Predictions of a model fitted to DFT for known or invented materials (not calculations).

Crystal, Method, Remark, Work of separation [J/m²]
"Pm-3m BaMoO3(100) on P42/mnm SnO2(100), fit 3", ML-r²SCAN+rVV10, this method failed a lab check, 2.09